ML-r2SCAN+rVV10 predicts that Mo3Si (100) on a LaS (100) substrate (remark: this method failed a lab check) has a separation work of 2.0 J/m2.
ML-r2SCAN+rVV10 gives Ti (10-11) on a hexagonal NbN (10-11) substrate, fit 4 (remark: this method failed a lab check) a separation work of 4.6 J/m2.
ML-r2SCAN+rVV10 gives Al (100) on a NiBr2 (0001) substrate (remark: this method failed a lab check) a separation work of 0.3 J/m2.
ML-r2SCAN+rVV10 predicts that YP (100) on a hexagonal C (0001) substrate (remark: this method failed a lab check) has a separation work of 0.4 J/m2.
ML-r2SCAN+rVV10 predicts that hexagonal MoS2 (0001) on an AgTaF6 (001) substrate (remark: this method failed a lab check) has a separation work of 0.3 J/m2.
ML-r2SCAN+rVV10 gives AlN (10-10) on a Zn2SiO4 (12-3-1) substrate, fit 2 (remark: this method failed a lab check) a separation work of 2.5 J/m2.
ML-r2SCAN+rVV10 predicts that P63/mmc Ti3Al(0001) on Pa-3 PtAs2(100) (remark: this method failed a lab check) has a separation work of 3.4 J/m2.
ML-r2SCAN+rVV10 gives orthorhombic BaTiO3 (100) on an Y2SiO5 (10-1) substrate (remark: this method failed a lab check) a separation work of 1.4 J/m2.
ML-r2SCAN+rVV10 gives trigonal SiO2 (10-11) on a La2O2S (01-11) substrate (remark: this method failed a lab check) a separation work of 2.1 J/m2.
ML-r2SCAN+rVV10 gives KF (100) on a Pt3Ge2 (001) substrate (remark: this method failed a lab check) a separation work of 0.4 J/m2.
ML-r2SCAN+rVV10 predicts that TiTc (100) on an InVO4 (001) substrate (remark: this method failed a lab check) has a separation work of 2.9 J/m2.
ML-r2SCAN+rVV10 gives Ba3P4 (010) on a hexagonal CuAlO2 (10-10) substrate (remark: this method failed a lab check) a separation work of 0.7 J/m2.
ML-r2SCAN+rVV10 gives MgBr2 (0001) on an InP (110) substrate, fit 4 (remark: this method failed a lab check) a separation work of 0.2 J/m2.
ML-r2SCAN+rVV10 predicts that P63/mmc PtSb(10-11) on F-43m CuCl(110) (remark: this method failed a lab check) has a separation work of 0.8 J/m2.
ML-r2SCAN+rVV10 gives ScGe2 (010) on a Bi2TeO6 (110) substrate (remark: this method failed a lab check) a separation work of 3.4 J/m2.
ML-r2SCAN+rVV10 predicts that HoRh (111) on a ZrN (100) substrate (remark: this method failed a lab check) has a separation work of 2.8 J/m2.